These calculated values have been blurred a little, so none is exact.

The table lists the approximate HSE06 hybrid DFT binding energy (positive if they attract) (between neutral defects) for the (O_C–O_C) defect complex in 3C-SiC (F-43m) as about 0.8 eV.
In the case of O on N's site next to Si on N's site in β-Si3N4 (P63/m) (remark: the host may rearrange around O_N(0)), the binding energy (positive if they attract) (between neutral defects) from approximate HSE06 hybrid DFT is about 2.30 eV.
Approximate HSE06 hybrid DFT | the (Sb_Si–Te_Si) defect complex in diamond cubic Si | binding energy (positive if they attract) (between neutral defects) | 0.64 eV
At the approximate HSE06 hybrid DFT level, the binding energy (positive if they attract) (between neutral defects) for the (In_Sn–Nb_Sn) defect complex in rutile SnO2 (P4_2/mnm) is about 2.83 eV.
With exchange and correlation described by approximate HSE06 hybrid DFT, the binding energy (positive if they attract) (between neutral defects) for the (B_Ga–Ga_i) defect complex in wurtzite GaN (P6_3mc) is about 3.80 eV.
Going by approximate HSE06 hybrid DFT, the binding energy (positive if they attract) (between neutral defects) for the (Re_W–H_i) defect complex in 2H-WS2 (P6_3/mmc) (remark: the donor level of Re_W is probably too deep) should be about 1.3 eV.
Estimated binding energy (positive if they attract) (between neutral defects) for Ge on Zr's site next to Sr on Zr's site in monoclinic ZrO2 (P21/c) (remark: the host may rearrange around Ge_Zr–Sr_Zr(0); the host may rearrange around Sr_Zr(0)) (approximate HSE06 hybrid DFT): 1.4 eV.
The binding energy (positive if they attract) (between neutral defects) that approximate HSE06 hybrid DFT assigns to the (As_Si–H_i) defect complex in zinc blende Si0.5Ge0.5 (an ordered alloy) (remark: As_Si–H_i(0) can rearrange into a lower defect; As_Si–H_i can rearrange into a lower defect) is 1.48 eV.
Q: What is the approximate HSE06 hybrid DFT binding energy (positive if they attract) (between neutral defects) for O on As's site next to Te on As's site in zinc-blende AlAs (F-43m) (remark: the host may rearrange around O_As–Te_As(0))? A: about 1.80 eV.
The approximate HSE06 hybrid DFT value of the binding energy (positive if they attract) (between neutral defects) for the (B_Ga–Be_i) defect complex in α-GaN is about 1.89 eV.
Density functional theory with approximate HSE06 hybrid DFT puts the binding energy (positive if they attract) (between neutral defects) for the (Cd_Ga–Sn_Ga) defect complex in wurtzite GaN at 3.24 eV.
For the binding energy (positive if they attract) (between neutral defects) for the (Ga_In–Zr_In) defect complex in bixbyite In2O3, the approximate HSE06 hybrid DFT value is about 0.24 eV.
